Machine-learning estimates, not calculations

| crystal | symmetry | case | theory | remark | result |
|---|---|---|---|---|---|
| Si3N4 | P63/m | Se on N moving with a neighbouring V_N with charge +2, β-phase | ML-r2SCAN | - | migration barrier 4.97 eV |
| rock-salt MgO | - | nearest-neighbor pair of a fluorine atom at an interstitial site and lithium substituting for magnesium | surrogate HSE06 | shallow levels aren't counted | -1/-2 thermodynamic level (from VBM) 1.88 eV |
| cubic BN | - | Ba at a B site paired with a Cu interstitial | surrogate HSE06 | - | pair binding energy at total charge +3 -0.16 eV |
| ZrSiO4 | I41/amd | vacancy-mediated Te diffusion, zircon-type, on O's site, paired with a vacancy of O, charge +2 | ML-HSE06 | - | migration barrier 3.2 eV |
| monoclinic HfO2 | - | Cd_Hf-N_i pair | ML-estimated HSE06 | - | binding energy (positive if they attract) (Cd_Hf(-2) + N_i(-1) → Cd_Hf–N_i(-3)) -0.2 eV |
| rutile GeO2 | - | Be_Ge substitution paired with W substituting for Ge | surrogate HSE06 | - | pair binding energy for a Fermi level at the conduction band's bottom 0.81 eV |
| baddeleyite (ZrO2) | - | Ga-on-Zr substitution and one Ni atom in an interstitial position on neighbouring sites | ML-predicted HSE06 | shallow levels aren't counted | distance of the +1/0 level below the conduction band 2.78 eV |
| diamond-cubic Ge | Fd-3m | H_i defect in the first coordination shell of one Be atom in place of a host Ge atom | surrogate HSE06 | - | binding energy (positive if they attract) (Fermi level at the conduction band's bottom) 0.52 eV |
| rutile SnO2 | - | Br_O-La_Sn complex | surrogate HSE06 | shallow levels aren't counted | transition level above valence band (+2/+1) 0.72 eV |
| sapphire (Al2O3) | - | complex of B at an Al site and C replacing an O atom | ML-estimated HSE06 | - | binding energy when E_F lies at mid-gap 1.1 eV |
| zinc-blende SiGe | F-43m | selenium replacing a silicon atom paired with an extra, interstitial fluorine atom, an ordered alloy | ML-predicted HSE06 | shallow levels aren't counted | (0/-1) level measured from the valence band maximum 0.96 eV |
| crystalline InGaZnO4, with Ga and Zn ordered in rows | - | Hf_In substitutional defect and the Ba-on-Ga substitution on neighbouring sites | ML-predicted HSE06 | - | binding energy of the +2 complex 0.04 eV |
| zinc-blende GaP | - | nearest-neighbor pair of an extra, interstitial lithium atom and lanthanum replacing a gallium atom | ML-HSE06 | - | stabilization energy of the pair in La_Ga(0) + Li_i(+1) → La_Ga–Li_i(+1) 0.18 eV |
| β-Ga2O3 | - | complex of a vacancy left by a missing Ga atom and the Na-on-Ga substitution at nearest-neighbour separation | estimated HSE06 | - | fixed-charge binding energy for Na_Ga(-2) + v_Ga(+1) → Na_Ga–v_Ga(-1) 1.41 eV |
| α-quartz SiO2 | - | first-neighbour pair formed by the N_O substitutional defect and an interstitial Cu atom | ML-HSE06 | - | defect-pair binding energy for N_O(0) + Cu_i(+2) → N_O–Cu_i(+2) 0.68 eV |
| HfZrO4 | Pc | one Ca atom in place of a host Hf atom with substitutional Al on the Hf site as its nearest neighbour, an ordered alloy | surrogate HSE06 | - | complex binding energy, Al_Hf(-1) + Ca_Hf(-2) → Al_Hf–Ca_Hf(-3) -0.06 eV |
| rhombohedral LaAlO3 | - | nearest-neighbor pair of Re in place of one La atom and N at an O site | ML-predicted HSE06 | - | binding energy when E_F lies at the valence band's top -1.25 eV |
| YOF | - | Sb atom at an interstitial site [+3], rhombohedral | surrogate r2SCAN | - | kinetic barrier to long-range diffusion 2.11 eV |
| cubic In2O3 | - | F interstitial adjacent to the O monovacancy | estimated HSE06 | - | Fermi-level-dependent binding energy at mid-gap 1.51 eV |
| zinc-blende ZnSe | F-43m | nearest-neighbor pair of an extra, interstitial copper atom and sodium at a zinc site | ML-predicted HSE06 | - | binding energy in the neutral charge state 3.08 eV |
| 4H-SiC | - | C on Si's site next to interstitial K | surrogate HSE06 | - | fixed-charge binding energy (q = +1) 0.42 eV |
| wurtzite GaN | - | extra, interstitial O atom beside a Sc_Ga substitution | estimated HSE06 | - | binding energy of the +1 complex 0.5 eV |
| rock-salt TaC | - | Y on Ta moving with a neighbouring V_Ta | estimated r2SCAN | - | diffusion barrier 4.84 eV |
| Si-I | - | F_i interstitial paired with a Mn_i interstitial | ML-predicted HSE06 | - | binding energy (Fermi level at the valence band's top) -0.02 eV |